{"formula": "BaScO2F", "sg": "P4/mmm", "xc": "ML-r2SCAN with spin–orbit coupling", "CB spin-splitting coefficient α [eV Å]": 0.0000}
{"formula": "tetragonal K₂MgSiS₄", "sg": "I4̄2m, #121", "xc": "ML-r2SCAN with spin–orbit coupling", "CB spin-splitting coefficient α [eV Å]": 0.0439}